Rough figures, taken from calculations and perturbed at random.

At the approximate r2SCAN level, the interface segregation energy E_seg with respect to bulk Si for interstitial Li at the Si0.75Ge0.25/Si(110) interface (1.19 x 10^14 cm^-2) (remark: the alloy is an ordered stand-in) is about -0.06 eV.
Our approximate HSE06 estimate of the dopant energy at the interface relative to that in bulk Si0.75Ge0.25 for Sb_Ge or Sb_Si at the Si0.75Ge0.25/Si(001) interface (1.69 x 10^14 cm^-2) (remark: the alloy is an ordered stand-in) is 0.04 eV.
As for Sc in place of Ga or In at the interface of In0.25Ga0.75N on GaN(0001) (2.85×10¹⁴ per cm²) (remark: a nearly equal site gives another shift), the dopant energy at the interface relative to that in bulk GaN with approximate r2SCAN comes out at about -0.15 eV.
The approximate HSE06 number for the dopant energy at the interface relative to that in bulk InP of the In0.5Al0.5As/InP(001) heterojunction with an interfacial F interstitial (1.43 x 10^14 cm^-2) is about -0.68 eV.
[approximate HSE06] The dopant energy at the interface relative to that in bulk Si0.5Ge0.5 for the Si0.5Ge0.5/Ge(001) heterojunction with an interfacial Ge or Si atom replaced by Ga (1.55 x 10^14 cm^-2) (remark: the alloy is an ordered stand-in) is about -0.19 eV.
Approximate r2SCAN | interstitial Li at the Si0.5Ge0.5/Si(111) interface (0.65 x 10^14 cm^-2) (remark: the alloy is an ordered stand-in) | dopant energy at the interface relative to that in bulk Si0.5Ge0.5 | about 0.00 eV
For the interface segregation energy E_seg with respect to bulk Ge for the Si0.5Ge0.5/Ge(001) heterojunction with an interfacial Ge or Si atom replaced by Tl (1.55 x 10^14 cm^-2) (remark: the alloy is an ordered stand-in), the approximate r2SCAN value is about 0.10 eV.
[approximate r2SCAN] The interface segregation energy E_seg with respect to bulk Si for substitutional Bi on the Si site at the GaP/Si(001) interface (0.84 x 10^14 cm^-2) is about 0.00 eV.
